Neither calculated nor measured, every value below is a machine-learned model's estimate of what the named method would find. Some random noise has been added.

Note on the nearest-neighbour configuration of the B_i defect and Ta substituting for In in In0.5Ga0.5As, with In and Ga in alternate (001) planes (the real alloy is mostly random): neutral-state binding energy with ML-predicted HSE06 is 1.4 eV.
The ML-predicted r2SCAN functional places the work of separation after relaxation for Cu(001) on W5Si3(101) (W5Si3 structure) with 5.8e14 S atoms per square centimetre between them (remark: not checked against measurements) at 1.2 J/m2.
For an extra F atom between lattice sites located at the Si(111)/Nb6C5 boundary (remark: an idealized interface), we find the ML-predicted r2SCAN segregation energy (minimum dopant energy over interface sites minus its energy within the semiconductor) to be -1.3 eV.
The ML-predicted HSE06 result for the incremental interstitial binding energy of a complex of one vacancy and three Te on adjoining lattice sites in Ge (Fd-3m) with the Al_i defect attached (remark: all defects neutral) is about 1.58 eV.
Evaluating the dopant segregation energy (best interface site relative to the semiconductor interior, negative if the interface is preferred) for the As-on-Si substitution at the interface that Si(001) forms with amorphous SiO1.22N0.52 (remark: an idealized interface; a learned potential made the glass) with ML-predicted r2SCAN gives about -0.41 eV.
This section concerns an overlayer of Ce(111) on α-MoB-type MoB(110) with 4.0 O atoms per square nanometre at the buried interface (remark: this method has passed no lab check, and failed one on pairs that react), whose impurity-modified work of separation in ML-predicted r2SCAN+rVV10 is 2.7 J/m2.
Checked the ML-predicted r2SCAN segregation energy per atom (most stable interface position minus a position inside the semiconductor) for an interstitial Ag atom at the buried interface of Li-covered Si(111) (remark: an idealized interface) and got about -2.7 eV.
In the case of the Ni(001)/TiN(001) (rock salt structure) boundary decorated with 3.7 atoms/nm² of C (remark: this method has passed no lab check, and failed one on pairs that react), the relaxed work of adhesion from ML-predicted r2SCAN+rVV10 is 2.0 J/m².
What does ML-predicted r2SCAN+rVV10 give for the work of separation (relaxed separated slabs minus the joined interface, per unit area, with the impurity on its preferred side) of a layer of Cu(111) on a substrate of Ga2O3(100) (β-gallia structure) with B at an areal density of 5.7 nm^-2 sandwiched between them (remark: this method failed a lab check: a work of adhesion's change between two substrates)? 1.4 J/m2.
